## Ni(100)/1L-PtS<sub>2</sub>
ML-r2SCAN+rVV10 with HSE06 band edges results
remark: this method failed a lab check
n-type Schottky barrier height: 1.25 eV

## ordered Na<sub>0.75</sub>Li<sub>0.25</sub>TaWN<sub>4</sub>(010) slab [P-1, No. 2]
ML-r²SCAN results
ionization energy: 4.88 eV

## CaAl<sub>2</sub>C<sub>2</sub> (calcium aluminum carbide) [P6<sub>3</sub>/mmc, No. 194]
ML-r²SCAN results
bulk modulus B: 131 GPa

## Cs<sub>3</sub>CaCd<sub>2</sub>Br<sub>9</sub> (cesium calcium cadmium bromide) [P-3m1, No. 164]
ML-r2SCAN+rVV10 results
estimated bandgap energy: 2.61 eV

## CsMgGaCl<sub>6</sub> (cesium magnesium gallium chloride) [P312, No. 149]
ML-r2SCAN+rVV10 results
effective hole mass: 10.7 m0

## Sc2SiO5 [C2/c]
ML-r2SCAN0 results
estimated bandgap energy: 7.57 eV

## BaTi(PO4)2 [C2/m]
ML-r²SCAN results
static ε<sub>r</sub>: 14.8

## Ge13H15NO3 [Cc]
ML-r2SCAN+rVV10 results
estimated bandgap energy: 2.25 eV

## α-SeO<sub>2</sub>(100) with a hexagonal AlN(10-10) overlayer
ML-r2SCAN+rVV10 results
remark: this method failed a lab check
W<sub>sep</sub>: 1.08 J/m²

## Na<sub>2</sub>SnCl<sub>4</sub> (sodium tin chloride) [Fmm2, No. 42]
ML-r2SCAN+rVV10 results
bulk modulus B: 20.7 GPa

## Lu<sub>3</sub>C<sub>2</sub> (lutetium carbide) [C2/m, No. 12]
ML-r²SCAN results
bulk modulus B: 93 GPa

## amorphous Zr91Cr9 oxynitride with 44% N
ML-r2SCAN+rVV10 results
remark: a learned potential made the glass
mass density (ρ): 5.54 g/cc